These notes report only estimates from a machine-learned model of what the named methods would give, not calculations or measurements. Some random noise has been added.

With the ML-estimated r²SCAN functional, the best-site segregation energy (interface minus semiconductor interior) for W at an interstitial site at the interface between Zr5Ge3 (Mn5Si3 type) and Si(111) (remark: an idealized interface) works out to -3.5 eV.
Next is an arsenic dopant on a selenium site complexed with an arsenic dopant on a selenium site in zinc blende ZnSe (F-43m), where ML-estimated HSE06 puts the binding energy (positive if they attract) (between neutral defects) at 0.89 eV.
For the pairing energy (neutral defects, energy cost of separating the pair) of the Pt–F complex (Pt$_{Al}$–F$_{O}$) in alpha-aluminum oxide (R$\bar{3}$c), ML-estimated HSE06 yields 0.87 eV.
We report the ML-estimated HSE06 complex binding energy (sum of the two neutral formation energies minus that of the neutral pair) for an empty S lattice site with P at a site normally held by S as its nearest neighbour in single-layer MoS2 as 2.0 eV.
Within the ML-estimated r²SCAN approximation, the relaxed work of separation (cost per unit area of detaching the film, with the impurity on the more favourable face) for Ni(111) on RuO2(100) (rutile type) with Cl impurities at 5.4e14 cm⁻² trapped beneath the film (remark: not checked against measurements) takes the value 0.43 J/m².
Method: ML-estimated r2SCAN+rVV10; property: work of separation; structure: Ti-terminated Ti2AlN(0001) (211 MAX type) covered first with 5.7 atoms of F per square nanometre and then with Bi(0001) (remark: this method has passed no lab check, and failed one on pairs that react); value: 0.93 J/m².
For reference, the ML-estimated HSE06 sequential binding energy (energy with which the preformed neutral cluster holds one further neutral interstitial) for a vacancy whose nearest neighbours include one Sn in Ge (germanium) with one S atom in an interstitial position attached is 3.04 eV.
ML-estimated r²SCAN | the Ba(110)/B-terminated VB2(0001) (aluminium diboride type) interface with N impurities at 9.0e14 cm⁻² (remark: not checked against measurements) | work of separation (relaxed, with the impurity staying on whichever surface gives the lower energy) | about 2.0 J/m²
System: the nitrogen–hafnium complex (N_Si–Hf_Si) in Si-I; functional: ML-estimated HSE06; binding energy (positive if they attract) (between neutral defects): 2.0 eV.
For the Co(0001)/Pt-terminated PtCoO2(0001) (delafossite type) junction incorporating B at an areal density of 8.3 nm^-2 (remark: this method has passed no lab check, and failed one on pairs that react), ML-estimated r2SCAN+rVV10 gives the work of separation after relaxation as 5.6 J/m².
For the complex formed by a Fe substitutional on Al and the Al self-interstitial in corundum (aluminium oxide), the E_bind (energy released on pairing) for neutral pair from neutral constituents at the ML-estimated HSE06 level of theory is about 3.83 eV.
